The following values are all machine-learning estimates of the named functional's results, rather than calculations or measurements. Some random noise has been added.

Q: What is the surrogate r2SCAN best-site segregation energy (interface minus semiconductor interior) for substitutional N on the Si site at the interface of Y3Si5 (AlB2 type with ordered vacancies) on SiGe(001) (remark: an idealized interface)? A: -2.2 eV.
Entry for the Os/Ge(111) heterointerface hosting one Cl atom in an interstitial position (remark: an idealized interface): surrogate r2SCAN interfacial segregation energy (energy at the preferred interface site, taking the semiconductor interior as zero) = -2.3 eV.
The segregation energy (negative when the best interface site is more stable than a site inside the semiconductor) obtained with surrogate r2SCAN for In on the Si sublattice at the NbSi2 (CrSi2 type)/SiGe(001) interface (remark: an idealized interface) is -0.74 eV.
System: an extra S atom between lattice sites as a nearest neighbour of one Br atom in place of a host Si atom in SiGe, ordered as zinc blende (the real alloy is random); functional: surrogate HSE06; binding energy (neutral pair relative to its separate neutral parts, positive if bound): about 2.6 eV.
